Machine-learning estimates, not calculations

estimated HSE06 predicts that a Br atom occupying an O site next to substitutional C on the Si sublattice in α-quartz SiO2 has a charge-conserving binding energy for Br_O(+1) + C_Si(+1) → Br_O–C_Si(+2) of 0.65 eV.
ML-predicted HSE06 gives Al on Zn's site next to interstitial N in wurtzite ZnO (P63mc) a E_B (neutral) of 1.77 eV.
estimated HSE06 gives a single K atom replacing Hf and substitutional Sc on the Hf site side by side in monoclinic HfO2 (P21/c) a reaction energy gain for K_Hf(-3) + Sc_Hf(-1) → K_Hf–Sc_Hf(-4) of -0.42 eV.
ML-predicted HSE06 gives a complex of Mg at a Ga site and a Mn interstitial in wurtzite GaN (P63mc) a binding energy for Mg_Ga(-1) + Mn_i(+3) → Mg_Ga–Mn_i(+2) of 2.09 eV.
surrogate HSE06 gives the B_Hf-Ga_Hf pair in Hf0.5Zr0.5O2 in hafnia's polar orthorhombic form, with Hf and Zr in alternate (001) planes an energy released by the reaction B_Hf(0) + Ga_Hf(0) → B_Hf–Ga_Hf(0) of 1.13 eV.
ML-HSE06 gives the 1NN complex of the Si_i defect with the N_Si substitutional defect in diamond cubic Si (Fd-3m) a binding energy (attraction positive) for N_Si(0) + Si_i(+1) → N_Si–Si_i(+1) of 3.59 eV.
ML-HSE06 gives Ga on Si's site next to interstitial O in β-Si3N4 (P63/m) a binding energy associated with Ga_Si(-1) + O_i(0) → Ga_Si–O_i(-1) of 0.06 eV.
surrogate HSE06 gives Cl on O's site next to P on O's site in β-Ga2O3 a pair binding energy at total charge +4 of -0.68 eV.
ML-estimated HSE06 predicts that In on Si's site next to S on C's site in 4H-SiC (P63mc) has a binding energy of the neutral pair of 3.25 eV.
estimated HSE06 predicts that a vacant S site paired with an extra, interstitial Li atom in 2H-WS2 (P63/mmc) has a pair binding energy (v_S(-1) + Li_i(+1) → v_S–Li_i(0)) of 0.9 eV.
estimated HSE06 gives the nearest-neighbour pair of the Ag_In substitutional defect and the Ga-on-In substitution in c-In2O3 a binding energy (positive if they attract) (Ag_In(-1) + Ga_In(0) → Ag_In–Ga_In(-1)) of 0.24 eV.
estimated HSE06 predicts that the Y_Al substitutional defect in the first coordination shell of Mn substituting for Al in wurtzite AlN (P63mc) has a charge-conserving binding energy for Mn_Al(+1) + Y_Al(0) → Mn_Al–Y_Al(+1) of 0.22 eV.